Surrogate-model predictions

formula & case & theory & remark & result \\
\hline
C & Hf_C bound to a nearest-neighbour C vacancy carrying total charge -2, diamond-cubic & ML-r2SCAN & - & migration enthalpy 8.54 eV \\
bixbyite Sc2O3 & Ta(i) in charge state +3 & estimated r2SCAN & - & energy barrier for diffusion (excluding formation) 2.22 eV \\
zinc-blende ZnS & interstitially diffusing Sc carrying total charge +3 & ML-predicted r2SCAN & - & migration energy 1.45 eV \\
wurtzite GaN & Ba on the Ga site paired with C substituting for N & estimated HSE06 & shallow levels aren't counted & thermodynamic +4/+2 level above the valence band 0.54 eV \\